Surrogate-model predictions

HZO (HfZrO₄) (Pc, monoclinic), H–K defect pair (Hᵢ–Kᵢ), alloy in an ordered configuration | estimated HSE06 (remark: shallow levels aren't counted) | charge-state transition level (0/-) referenced to the VBM 5.47 eV